Surrogate-model predictions

## P-4m2 AlInP2(001) [zincblende (100)] on Ibam Na3AgO2(001)
ML-estimated r2SCAN+rVV10 results
ideal work of separation: 1.4 J/m2